Learned estimates of DFT results (not calculations)

Task: estimate the ML-r2SCAN result for Zr$_4$Pd$_2$P$_3$ (No. 38).
Answer: bulk modulus B 162 GPa

Q: What does ML-PBEsol give for TlSrGe$_7$O$_{16}$ (No. 1)?
A: The bulk modulus B is 53 GPa.

Task: estimate the ML-r2SCAN+rVV10 result for Sb$_4$P$_3$PdO$_{16}$ (No. 31).
Answer: bulk modulus B 53 GPa

Q: What does ML-r2SCAN give for Y2Sc12Ga7 (P-3)?
A: The bulk modulus B is 71 GPa.

Q: What does ML-r2SCAN give for NbRu$_2$Zn$_2$ (No. 139)?
A: The bulk modulus B is 189 GPa.

Task: estimate the ML-r2SCAN result for Sr$_{15}$MnIn$_9$As$_7$ (No. 215).
Answer: bulk modulus B 36.7 GPa

Task: estimate the ML-r2SCAN result for Sr3Ho2O5Cl2 (I4/mmm).
Answer: bulk modulus B 74 GPa

Task: estimate the ML-r2SCAN result for Cr$_{12}$Tl$_5$C$_8$ (No. 161).
Answer: bulk modulus B 90 GPa